Approximate values from a learned model (not first-principles results)

Ba₂NiPaO₆ (C2/m, No. 12) was studied in ML-r2SCAN+U, where its electron band mass equals 2.03 m0.

AgHf₇O₁₆ (P1, No. 1) was studied in ML-r²SCAN, where its electron band mass equals 9.0 m0.

TlSrVSe₄ (P2₁/m, No. 11) was studied in ML-r2SCAN+rVV10, where its electron band mass equals 1.85 m0.

Li₄CuNb₅O₁₀ (P6̄m2, No. 187) was studied in ML-r2SCAN+U, where its electron band mass equals 2.46 m0.

CsMgScBr₆ (P312, No. 149) was studied in ML-r2SCAN+rVV10, where its electron band mass equals 17.9 m0.

Within ML-r²SCAN, CaY2HfO6 (R3) is found to have an electron band mass of 0.62 m0.

Ni₃ZrSn₂(PO₄)₆ (P6₃/mmc, No. 194) was studied in ML-r2SCAN+U, where its electron band mass equals 1.30 m0.

Within ML-r²SCAN, Rb2RuF6 (P-3m1) is found to have an electron band mass of 35 m0.

Within ML-r2SCAN+U, Fe₃Co₆CuO₁₄ (Cm, No. 8) is found to have an electron band mass of 7.4 m0.

Within ML-r2SCAN+rVV10, cesium hafnium iodide (Fdd2, No. 43) is found to have an electron band mass of 1.85 m0.

Within ML-r2SCAN+rVV10, Ba3SiO (Imma) is found to have an electron band mass of 0.273 m0.

SrCr₂VO₆ (Cmc2₁, No. 36) was studied in ML-r2SCAN+U, where its electron band mass equals 8.0 m0.